Learned estimates of DFT results for known or invented materials (not first-principles results).

## Sr4Zn (space group Cmcm)
ML-DFT (r2SCAN) results
estimated bandgap energy: 0.00 eV

## Ti2CrNi (space group Fm-3m), neutral Ti vacancy, at the Ti-rich extreme
ML-DFT (r2SCAN) results
formation energy E_f: 2.45 eV